amorphous Si0.79B0.11Al0.1O1.426N0.313 | ML-DFT-r2SCAN (remark: a learned potential made the glass) | static relative permittivity 4.6
amorphous P25N19H33Si23 at 2.616 g/cm³ | ML-DFT-r2SCAN (remark: a learned potential made the glass) | static relative permittivity 11
amorphous Si71Ti22La7 oxynitride with 38% N | ML-DFT-r2SCAN (remark: a learned potential made the glass) | static relative permittivity 10
amorphous P0.87B0.13O1.235N0.757 | ML-DFT-r2SCAN (remark: a learned potential made the glass) | static relative permittivity 5.7
amorphous Ge14Sb29Se57 | ML-DFT-r2SCAN (remark: a learned potential made the glass) | static relative permittivity 21
amorphous Si60Ti21Zr19 oxide | ML-DFT-r2SCAN (remark: a learned potential made the glass) | static relative permittivity 8
amorphous 25.8In2O3·45.3SnO2·28.9WO3 | ML-DFT-r2SCAN (remark: a learned potential made the glass) | static relative permittivity 15
amorphous In47Sn28Ti25 oxide | ML-DFT-r2SCAN (remark: a learned potential made the glass) | static relative permittivity 18
amorphous 47.2In2O3·42.5SnO2·10.2Ga2O3 | ML-DFT-r2SCAN (remark: a learned potential made the glass) | static relative permittivity 15
amorphous Ge23Te64Se13 | ML-DFT-r2SCAN (remark: a learned potential made the glass) | static relative permittivity 23
amorphous In16As12Se72 | ML-DFT-r2SCAN (remark: a learned potential made the glass) | static relative permittivity 15
amorphous Si24As53Te23 | ML-DFT-r2SCAN (remark: a learned potential made the glass) | static relative permittivity 14
amorphous 79.5TiO2·20.5Y2O3 | ML-DFT-r2SCAN (remark: a learned potential made the glass) | static relative permittivity 26
amorphous Hf81Zr10Lu9 oxide | ML-DFT-r2SCAN (remark: a learned potential made the glass) | static relative permittivity 19
amorphous Te18Bi13Se69 | ML-DFT-r2SCAN (remark: a learned potential made the glass) | static relative permittivity 20
amorphous 54.2In2O3·15.3Ga2O3·22SiO2·8.5WO3 | ML-DFT-r2SCAN (remark: a learned potential made the glass) | static relative permittivity 14
amorphous 26.8P2O5·55.1SiO2·18.1Sc2O3 | ML-DFT-r2SCAN (remark: a learned potential made the glass) | static relative permittivity 6.1
amorphous Si29Sr7Sb8Te56 | ML-DFT-r2SCAN (remark: a learned potential made the glass) | static relative permittivity 14
amorphous Ge35Sb22As8Se35 | ML-DFT-r2SCAN (remark: a learned potential made the glass) | static relative permittivity 24
amorphous Al53Fe37Si10 oxide | ML-DFT-r2SCAN (remark: a learned potential made the glass) | static relative permittivity 10
amorphous Al0.76Hf0.19Si0.05O1.099N0.347 | ML-DFT-r2SCAN (remark: a learned potential made the glass) | static relative permittivity 11
amorphous 73.4ZrO2·24.1Al2O3·2.5La2O3 | ML-DFT-r2SCAN (remark: a learned potential made the glass) | static relative permittivity 18
amorphous Ti20Si25P27C28 (2.738 g/cm3) | ML-DFT-r2SCAN (remark: a learned potential made the glass) | static relative permittivity 18
amorphous Zr94Sc6 oxide | ML-DFT-r2SCAN (remark: a learned potential made the glass) | static relative permittivity 24
amorphous Si55Hf45 oxynitride with 36% N | ML-DFT-r2SCAN (remark: a learned potential made the glass) | static relative permittivity 12
amorphous 71La2O3·29P2O5 | ML-DFT-r2SCAN (remark: a learned potential made the glass) | static relative permittivity 19
amorphous As48P25Te27 | ML-DFT-r2SCAN (remark: a learned potential made the glass) | static relative permittivity 22
amorphous In51Ni49 oxide | ML-DFT-r2SCAN (remark: a learned potential made the glass) | static relative permittivity 15
amorphous S52Bi43Ge5 oxide | ML-DFT-r2SCAN (remark: a learned potential made the glass) | static relative permittivity 15
amorphous Ge38P11Se23S28 | ML-DFT-r2SCAN (remark: a learned potential made the glass) | static relative permittivity 13
amorphous La58Co28W14 oxynitride with 50% N | ML-DFT-r2SCAN (remark: a learned potential made the glass) | static relative permittivity 24
amorphous Ge56Te38Se6 | ML-DFT-r2SCAN (remark: a learned potential made the glass) | static relative permittivity 29